Estimates from a network trained on simulations for materials that may not exist:

Task: estimate the ML-r²SCAN result for ThTa₃Ag₄ [Pnnm, #58].
Answer: cohesive energy Ec including the spin-orbit interaction 4.87 eV atom⁻¹

Task: estimate the ML-r2SCAN+rVV10 result for HgMgS₂ [P4̄m2, #115].
Answer: cohesive energy Ec including the spin-orbit interaction 3.10 eV atom⁻¹

Q: What does ML-r²SCAN give for Ca₂Pt₄Ga₃Ag [I4/mmm, #139]?
A: The cohesive energy Ec including the spin-orbit interaction is 4.40 eV atom⁻¹.

Task: estimate the ML-r²SCAN result for Cs₃Ca₂AlZn₈Ag₃ [P1, #1].
Answer: cohesive energy Ec including the spin-orbit interaction 1.92 eV atom⁻¹

Q: What does ML-r²SCAN give for Ba4Rh7Sn6 [Im-3m]?
A: The cohesive energy Ec including the spin-orbit interaction is 4.22 eV atom⁻¹.

Task: estimate the ML-r2SCAN+rVV10 result for Sr₄Te₃S [P2/c, #13].
Answer: cohesive energy Ec including the spin-orbit interaction 4.30 eV atom⁻¹

Q: What does ML-r²SCAN give for Ca₅Ti₉Co₃₅Mo₆ [R3, #146]?
A: The cohesive energy Ec including the spin-orbit interaction is 4.58 eV atom⁻¹.

Q: What does ML-r2SCAN+rVV10 give for Al3Ir2Te3 [R-3]?
A: The cohesive energy Ec including the spin-orbit interaction is 4.43 eV atom⁻¹.

Q: What does ML-r²SCAN give for Au2Ca3Sn [R3m]?
A: The cohesive energy Ec including the spin-orbit interaction is 3.48 eV atom⁻¹.

Q: What does ML-r²SCAN give for Ta₆Rh₁₆Sn₇ [Pm, #6]?
A: The cohesive energy Ec including the spin-orbit interaction is 5.73 eV atom⁻¹.

Q: What does ML-r2SCAN+rVV10 give for KScSnI₆ [P312, #149]?
A: The cohesive energy Ec including the spin-orbit interaction is 2.83 eV atom⁻¹.

Q: What does ML-r²SCAN give for Ta₂FeIr₆ [C2/m, #12]?
A: The cohesive energy Ec including the spin-orbit interaction is 6.91 eV atom⁻¹.

Q: What does ML-r²SCAN give for HfCoPt₂ [Pmmn, #59]?
A: The cohesive energy Ec including the spin-orbit interaction is 6.10 eV atom⁻¹.

Task: estimate the ML-r²SCAN result for Na₂Hg(BrO₃)₂(NO₃)₂ [Pnnm, #58].
Answer: cohesive energy Ec including the spin-orbit interaction 3.05 eV atom⁻¹

Task: estimate the ML-r2SCAN+rVV10 result for Mn5GaSe8 [F-43m].
Answer: cohesive energy Ec including the spin-orbit interaction 3.71 eV atom⁻¹

Q: What does ML-r²SCAN give for Ra₃CdNb₂O₉ [P3̄m1, #164]?
A: The cohesive energy Ec including the spin-orbit interaction is 5.83 eV atom⁻¹.